{"compound": "Bi2 Hg1 S4", "space_group": "C2/m", "method": "ML-r2SCAN+rVV10 shifted to the HSE06 gap", "onset of direct absorption at 1 per μm [eV]": 2.21}